Surrogate-model predictions

{"compound": "ZrIr3(100)/GaSe(0001) (P63/mmc) interface", "method": "estimated r²SCAN+rVV10", "remark": "this method failed a lab check: work of separation", "work of separation [J/m²]": 1.2}
{"compound": "Ag2MoO4(110)/NaAlF4(010) interface", "method": "estimated r²SCAN+rVV10", "work of separation [J/m²]": 0.5}
{"compound": "Pm-3m NbIr3(111) on Fm-3m CeO2(110)", "method": "estimated r²SCAN+rVV10", "remark": "this method failed a lab check: work of separation", "work of separation [J/m²]": 1.8}
{"compound": "ScTe(10-11)/Ni3C(11-23) interface", "method": "estimated r²SCAN+rVV10", "work of separation [J/m²]": 3.1}